Predictions of a model fitted to DFT for possibly hypothetical materials (not first-principles results)

a-In13Si13Se74 by ML-r²SCAN with HSE06's shift (remark: a learned potential made the glass; this method failed a lab check) => estimated optical band gap (Tauc) 1.58 eV
a-SiO2/a-HfO2 interface with Ba–Ac oxide interlayer (cation ratio 75:25) by ML-r²SCAN (remark: a learned potential made the glass; this method failed a lab check; the HfO2 is largely crystalline) => ΔVth -1.189 V
a-Ga16In19Se36Te29 by ML-r²SCAN (remark: a learned potential made the glass) => DC dielectric constant 18.8
orthorhombic FeAl6(001)/La3NbS7(110) (C2221) interface by ML-r²SCAN+rVV10 (remark: this method failed a lab check) => work of interfacial separation 1.38 J/m²
Sr0.5Pb0.5Zr0.75Ti0.25O3/Ba0.5Pb0.5Zr0.75Ge0.25O3, (001) orientation, at the in-plane lattice constant of SrHfO3 by an ML model of a dielectric-dependent hybrid+SOC (remark: this method failed a lab check) => conduction band offset (second layer relative to the first layer) 0.58 eV
MgCr6Mo2CN5(11-20) slab in R3m, No. 160 by ML-RPBE => energy of adsorption of OH (GGA-RPBE) -1.39 eV
c-BN(110) covered by TiAl2 by ML-r²SCAN with HSE06 band edges (remark: this method failed a lab check) => electron Schottky barrier 3.02 eV
Li2BaCa2Te4 (lithium barium calcium telluride) in R-3m, No. 166 by ML-r²SCAN+rVV10 => incompressibility 34.4 GPa